Estimated by a model fitted to DFT

- m-HfO2, I–Si complex (I_O–Si_Hf): estimated HSE06 pair binding energy ((I_O–Si_Hf) (q = +3) from I_O (q = +3) + Si_Hf (q = 0), positive means attraction) 2.36 eV